compound & space group & system & method & remark & result \\
\hline
Tl2MnTe2(100) surface & Ibam & - & ML-r²SCAN+rVV10 & - & ionization potential (IP) 4.32 eV \\
Sr2GaNbO6 & I4/m & substitutional calcium on the strontium site & ML-HSE06 hybrid DFT & further charges may be stable & ε(0/+) − Ev 0.55 eV \\
SrGa2O4 & P2/c & (100) surface, from the bulk band edges & ML-r2SCAN meta-GGA & - & ionization potential (IP) 6.13 eV \\
In0.9375Al0.0625As0.3125P0.6875/AlAs1−xPx (x = 0.125) heterostructure, strained to GaAs (110) & - & - & ML-HSE06 + spin-orbit coupling & this method failed a lab check & conduction band offset ΔEc (positive if lower in the first layer) 0.29 eV \\